Estimated by a model fitted to DFT

[ML-HSE06] InGaZnO4 in P2/m, missing Zn atom beside Ta in place of one In atom, an ordered alloy: Fermi-level-dependent binding energy at mid-gap = 1.53 eV